Estimated by a model fitted to DFT

According to surrogate r²SCAN+rVV10, R-3m CuGaO2(01-12) on F-43m TiPtSn(100) has a work of separation per unit area of 1.5 J/m².
At the surrogate r²SCAN+rVV10 level, a SmRh (110)/NbGa3 (101) junction shows a work of separation per unit area of 2.9 J/m².
At the surrogate r²SCAN+rVV10 level, a P (010)/monoclinic ZrO2 (111) junction shows a work of separation per unit area of 0.3 J/m².
According to surrogate r²SCAN+rVV10, a NbO (110)/Cs (100) junction has a work of separation per unit area of 0.7 J/m².
According to surrogate r²SCAN+rVV10, a PbI2 (0001)/BaSnO3 (110) junction has a work of separation per unit area of 0.4 J/m².
At the surrogate r²SCAN+rVV10 level, a Mg (10-10)/DyH2 (111) junction shows a work of separation per unit area of 1.1 J/m².
At the surrogate r²SCAN+rVV10 level, Pnnm RuSb2(101) on Fm-3m YN(100) shows a work of separation per unit area of 1.4 J/m².
According to surrogate r²SCAN+rVV10, a Sr2Ru3O10 (100)/YCo5 (0001) junction has a work of separation per unit area of 2.6 J/m².
According to surrogate r²SCAN+rVV10, a Pd3Te2 (010)/ScB2 (0001) junction has a work of separation per unit area of 3.3 J/m².
At the surrogate r²SCAN+rVV10 level, a Ni3P (101)/MgTiO3 (0001) junction (remark: this method failed a lab check: work of separation) shows a work of separation per unit area of 1.1 J/m².
At the surrogate r²SCAN+rVV10 level, a SrSn (010)/WB2 (0001) junction shows a work of separation per unit area of 1.9 J/m².
At the surrogate r²SCAN+rVV10 level, a Zr5Te4 (110)/NbAs (001) junction shows a work of separation per unit area of 2.3 J/m².
According to surrogate r²SCAN+rVV10, a V3Sn (110)/Nb5Ge3 (110) junction has a work of separation per unit area of 5.2 J/m².
At the surrogate r²SCAN+rVV10 level, a Cu2SiSe3 (010)/Si3Ge (112) [diamond structure (110)] junction shows a work of separation per unit area of 2 J/m².
At the surrogate r²SCAN+rVV10 level, a FeNi (100)/Nb3Se4 (10-10) junction shows a work of separation per unit area of 2.1 J/m².
According to surrogate r²SCAN+rVV10, I4/mmm Pt2Si(112) on Fm-3m NaBr(100) (remark: this method failed a lab check: work of separation) has a work of separation per unit area of 0.4 J/m².
At the surrogate r²SCAN+rVV10 level, a GaF3 (01-12)/OsAl2 (001) junction shows a work of separation per unit area of 1.5 J/m².
At the surrogate r²SCAN+rVV10 level, an α-W (110)/MgPd (111) junction shows a work of separation per unit area of 3.5 J/m².
At the surrogate r²SCAN+rVV10 level, a CaAgP (0001)/Rb2PtS2 (011) junction shows a work of separation per unit area of 0.8 J/m².
According to surrogate r²SCAN+rVV10, a PtS (110)/CaI2 (0001) junction has a work of separation per unit area of 0.3 J/m².
At the surrogate r²SCAN+rVV10 level, Al (001) on a Nb-terminated NbB2 (0001) substrate (remark: this method has passed no lab check, and failed one on pairs that react) shows an interface separation energy of 4.4 J/m².
According to surrogate r²SCAN+rVV10, a SmRh (110)/ZrN (100) junction has a work of separation per unit area of 2.3 J/m².
At the surrogate r²SCAN+rVV10 level, an Ir2Si (001)/YF3 (010) junction (remark: this method failed a lab check: work of separation) shows a work of separation per unit area of 0.4 J/m².
At the surrogate r²SCAN+rVV10 level, an YVO4 (100)/KNdS2 (0001) junction shows a work of separation per unit area of 0.4 J/m².
At the surrogate r²SCAN+rVV10 level, an YCu5 (11-21)/MnTe (10-12) junction (remark: this method failed a lab check: work of separation) shows a work of separation per unit area of 1.7 J/m².
At the surrogate r²SCAN+rVV10 level, a LaCu2 (0001)/HfO2 (010) (Pbca) junction (remark: this method failed a lab check: work of separation) shows a work of separation per unit area of 1.9 J/m².
According to surrogate r²SCAN+rVV10, a NaBr (100)/LaCuOS (001) junction has a work of separation per unit area of 0.7 J/m².
According to surrogate r²SCAN+rVV10, a Ru (10-10)/PrMg (100) junction has a work of separation per unit area of 3.9 J/m².
According to surrogate r²SCAN+rVV10, a HfSi2 (010)/FeB (210) junction has a work of separation per unit area of 3.7 J/m².
According to surrogate r²SCAN+rVV10, P63/mmc Mg(0001) on P-62m SrAs(10-10) (remark: this method failed a lab check: work of separation) has a work of separation per unit area of 1.1 J/m².
At the surrogate r²SCAN+rVV10 level, a fcc Co (110)/ZrSiO4 (100) junction (remark: this method failed a lab check: work of separation) shows a work of separation per unit area of 1 J/m².
At the surrogate r²SCAN+rVV10 level, P21/c Pd7Se2(10-1) on Pnma Cr3C2(001) shows a work of separation per unit area of 3.7 J/m².